# Properties predicted by machine learning for real and hypothetical materials

ML-HSEsol run on Ga2GeAs2 [R3m, no. 160] finished: electronic part of the relative permittivity (ε_el) = 12